{"formula": "a-(B2O3)0.69(La2O3)0.24(Ta2O5)0.07", "xc": "ML-r2SCAN+rVV10", "remark": "a learned potential made the glass", "gravimetric density [g/cc]": 4.08}
{"formula": "a-(SiO2)0.446(ZnO)0.411(Ga2O3)0.143", "xc": "ML-r2SCAN+rVV10", "remark": "a learned potential made the glass", "gravimetric density [g/cc]": 3.91}
{"formula": "amorphous Mg74Si26 oxide", "xc": "ML-r2SCAN+rVV10", "remark": "a learned potential made the glass", "gravimetric density [g/cc]": 2.90}
{"formula": "amorphous P82Hf18 oxide", "xc": "ML-r2SCAN+rVV10", "remark": "a learned potential made the glass", "gravimetric density [g/cc]": 3.37}
{"formula": "amorphous Co50Y50 alloy", "xc": "ML-r²SCAN", "remark": "a learned potential made the glass", "gravimetric density [g/cc]": 5.77}
{"formula": "a-In28Si14Se58 (at.%)", "xc": "ML-r2SCAN+rVV10", "remark": "a learned potential made the glass", "gravimetric density [g/cc]": 4.75}
{"formula": "a-Ga14Ge35Se51 (at.%)", "xc": "ML-r2SCAN+rVV10", "remark": "a learned potential made the glass", "gravimetric density [g/cc]": 4.81}
{"formula": "a-(HfO2)0.745(SiO2)0.235(Nb2O5)0.02", "xc": "ML-r2SCAN+rVV10", "remark": "a learned potential made the glass", "gravimetric density [g/cc]": 7.52}
{"formula": "amorphous Si46Zn29Al17La8 oxide", "xc": "ML-r2SCAN+rVV10", "remark": "a learned potential made the glass", "gravimetric density [g/cc]": 3.56}
{"formula": "amorphous Sn56Ga23Ta12Nb9 oxide", "xc": "ML-r2SCAN+rVV10", "remark": "a learned potential made the glass", "gravimetric density [g/cc]": 6.37}
{"formula": "amorphous Si66Ca34 oxynitride with 18% N", "xc": "ML-r2SCAN+rVV10", "remark": "a learned potential made the glass", "gravimetric density [g/cc]": 2.75}
{"formula": "amorphous Mo48Au35B17 alloy (at.%)", "xc": "ML-r²SCAN", "remark": "a learned potential made the glass", "gravimetric density [g/cc]": 12.79}
{"formula": "a-(Al2O3)0.6(SiO2)0.208(SnO2)0.192", "xc": "ML-r2SCAN+rVV10", "remark": "a learned potential made the glass", "gravimetric density [g/cc]": 3.65}
{"formula": "a-(ZrO2)0.649(Ta2O5)0.209(Sc2O3)0.142", "xc": "ML-r2SCAN+rVV10", "remark": "a learned potential made the glass", "gravimetric density [g/cc]": 6.17}
{"formula": "amorphous W60Nb40 oxide", "xc": "ML-r2SCAN+rVV10", "remark": "a learned potential made the glass", "gravimetric density [g/cc]": 4.70}
{"formula": "amorphous Sb58Te17S25", "xc": "ML-r2SCAN+rVV10", "remark": "a learned potential made the glass", "gravimetric density [g/cc]": 5.36}
{"formula": "a-Si0.56Hf0.35La0.09O1.62N0.22", "xc": "ML-r2SCAN+rVV10", "remark": "a learned potential made the glass", "gravimetric density [g/cc]": 5.22}
{"formula": "amorphous As36Sn12Ge29Se23", "xc": "ML-r2SCAN+rVV10", "remark": "a learned potential made the glass", "gravimetric density [g/cc]": 5.16}
{"formula": "amorphous Al51Sr38B11 oxide", "xc": "ML-r2SCAN+rVV10", "remark": "a learned potential made the glass", "gravimetric density [g/cc]": 3.53}
{"formula": "a-Zr25As8Se67 (at.%)", "xc": "ML-r2SCAN+rVV10", "remark": "a learned potential made the glass", "gravimetric density [g/cc]": 4.91}
{"formula": "a-(Bi2O3)0.418(BaO)0.582", "xc": "ML-r2SCAN+rVV10", "remark": "a learned potential made the glass", "gravimetric density [g/cc]": 6.89}
{"formula": "a-(SiO2)0.701(Ta2O5)0.299", "xc": "ML-r2SCAN+rVV10", "remark": "a learned potential made the glass", "gravimetric density [g/cc]": 4.70}
{"formula": "a-Bi2O3–Y2O3–ZrO2 (73.1 mol% Bi2O3, 12 mol% Y2O3, 14.8 mol% ZrO2)", "xc": "ML-r2SCAN+rVV10", "remark": "a learned potential made the glass", "gravimetric density [g/cc]": 7.77}
{"formula": "a-(Ga2O3)0.439(ZnO)0.374(ZrO2)0.187", "xc": "ML-r2SCAN+rVV10", "remark": "a learned potential made the glass", "gravimetric density [g/cc]": 5.29}
{"formula": "amorphous Te69Co24Pb7 oxide", "xc": "ML-r2SCAN+rVV10", "remark": "a learned potential made the glass", "gravimetric density [g/cc]": 5.73}
{"formula": "amorphous Sb48S35Te17", "xc": "ML-r2SCAN+rVV10", "remark": "a learned potential made the glass", "gravimetric density [g/cc]": 4.98}
{"formula": "amorphous Hf81W19", "xc": "ML-r²SCAN", "remark": "a learned potential made the glass", "gravimetric density [g/cc]": 14.25}
{"formula": "amorphous Zr50La19Fe16Cu15 alloy (at.%)", "xc": "ML-r²SCAN", "remark": "a learned potential made the glass", "gravimetric density [g/cc]": 6.78}
{"formula": "amorphous Fe89Al11 alloy (at.%)", "xc": "ML-r²SCAN", "remark": "a learned potential made the glass", "gravimetric density [g/cc]": 7.14}
{"formula": "amorphous Y56La29Al9P6 alloy (at.%)", "xc": "ML-r²SCAN", "remark": "a learned potential made the glass", "gravimetric density [g/cc]": 5.02}
{"formula": "amorphous Ti62Ta26Sc12 oxide", "xc": "ML-r2SCAN+rVV10", "remark": "a learned potential made the glass", "gravimetric density [g/cc]": 5.22}
{"formula": "a-Ge30B12Te11Se47 (at.%)", "xc": "ML-r2SCAN+rVV10", "remark": "a learned potential made the glass", "gravimetric density [g/cc]": 4.40}